Estimates for ideal, clean interfaces

[surrogate r2SCAN+rVV10] AuSn(10-10) grown on Ca2PI(0001) (remark: this method failed a lab check: work of separation): work of separation W_sep = 0.2 J/m²
[surrogate r2SCAN+rVV10] fcc Co(110) grown on Mo5Si3(110): work of separation W_sep = 5 J/m²
[surrogate r2SCAN+rVV10] Ta3N5(001) grown on CuAlS2(110): work of separation W_sep = 1.6 J/m²
[surrogate r2SCAN+rVV10] Fm-3m Th(110) on R-3m PtCoO2(0001): work of separation W_sep = 5.7 J/m²
[surrogate r2SCAN+rVV10] Ni3Sn4(001) grown on SrAu2O4(100) (remark: this method failed a lab check: work of separation): work of separation W_sep = 2.5 J/m²
[surrogate r2SCAN+rVV10] I-4 Ni3P(100) on P42/mnm IrO2(110): work of separation W_sep = 2.5 J/m²
[surrogate r2SCAN+rVV10] Fm-3m Ac(111) on Fm-3m Tl2PtCl6(111) (remark: this method failed a lab check: work of separation): work of separation W_sep = 2.3 J/m²
[surrogate r2SCAN+rVV10] P6/mmm VB2(10-12) on R-3m Bi2Te2S(0001) (remark: this method failed a lab check: work of separation): work of separation W_sep = 1.5 J/m²
[surrogate r2SCAN+rVV10] Pm-3m Cu3Au(111) on R-3c Al2O3(01-12) (remark: this method failed a lab check: work of separation): work of separation W_sep = 1.3 J/m²
[surrogate r2SCAN+rVV10] Pd4S(110) grown on Cr2AlC(0001): work of separation W_sep = 4.8 J/m²
[surrogate r2SCAN+rVV10] In(101) grown on LaScO3(001) (remark: this method failed a lab check: work of separation): work of separation W_sep = 0.8 J/m²
[surrogate r2SCAN+rVV10] Sc(0001) bonded to SnO(001) (remark: this method failed a lab check: a work of adhesion's change between two substrates): work of separation W_sep = 1.3 J/m²
[surrogate r2SCAN+rVV10] LaH2(111) grown on NaAlF4(010) (remark: this method failed a lab check: work of separation): work of separation W_sep = 0.4 J/m²
[surrogate r2SCAN+rVV10] Ca4As2O(103) grown on SrCaGe(100): work of separation W_sep = 1 J/m²
[surrogate r2SCAN+rVV10] SrGa4(112) grown on LaS(100): work of separation W_sep = 1.1 J/m²
[surrogate r2SCAN+rVV10] CuRhO2(10-14) grown on Ag2O3(110): work of separation W_sep = 2.1 J/m²